Machine-learning estimates, not calculations

[surrogate r2SCAN+rVV10] Zn(0001)/MoB(110) (remark: this method has passed no lab check, and failed one on pairs that react): work of separation = 2.46 J/m²
[surrogate r2SCAN+rVV10] Pd3S(110) [Cmcm] with a BaAg2(112) [Imma] overlayer: work of separation = 2.63 J/m²
[surrogate r2SCAN+rVV10] P6/mmm YGa2(0001) on P4/mmm K2PtCl4(201) (remark: this method failed a lab check: work of separation): work of separation = 2.13 J/m²
[surrogate r2SCAN+rVV10] RhTe(10-10) [P63/mmc] with a TiB(101) [Pnma] overlayer: work of separation = 3.61 J/m²
[surrogate r2SCAN+rVV10] TaB2(0001) [P6/mmm] with a LaGa2(10-11) [P6/mmm] overlayer: work of separation = 3.11 J/m²
[surrogate r2SCAN+rVV10] Ag(100) [Fm-3m] with a Sn(110) [I41/amd] overlayer: work of separation = 1.65 J/m²
[surrogate r2SCAN+rVV10] P6/mmm La10Si8O3(10-10) on Pm-3n Cr3Si(100): work of separation = 2.92 J/m²
[surrogate r2SCAN+rVV10] MgGeAs2(001) [I-42d] with a ThGe(100) [Fm-3m] overlayer (remark: this method failed a lab check: work of separation): work of separation = 1.67 J/m²
[surrogate r2SCAN+rVV10] RuAl(111) [Pm-3m] with a TiSe2(0001) [P-3m1] overlayer: work of separation = 2.06 J/m²
[surrogate r2SCAN+rVV10] CaSnO3(001) [Pnma] with a HgCdTe2(100) [P-4m2] [zincblende (110)] overlayer: work of separation = 0.56 J/m²
[surrogate r2SCAN+rVV10] NdTe(100) [Fm-3m] with a CuAu3(100) [Pm-3m] overlayer: work of separation = 1.72 J/m²
[surrogate r2SCAN+rVV10] AlO2H(100) [Pnma] with a LaGa2(0001) [P6/mmm] overlayer (remark: this method failed a lab check: work of separation): work of separation = 0.81 J/m²
[surrogate r2SCAN+rVV10] PtTe2(0001) [P-3m1] with an YSe(100) [Fm-3m] overlayer: work of separation = 0.97 J/m²
[surrogate r2SCAN+rVV10] TiRu(111) [Pm-3m] with a Zr3Al3C5(0001) [P63/mmc] overlayer: work of separation = 3.47 J/m²
[surrogate r2SCAN+rVV10] YH2(111) [Fm-3m] with a PdSb2(110) [Pa-3] overlayer: work of separation = 1.63 J/m²
[surrogate r2SCAN+rVV10] Fm-3m Ag(100) on P-3m1 CaI2(0001) (remark: this method failed a lab check: work of separation): work of separation = 0.32 J/m²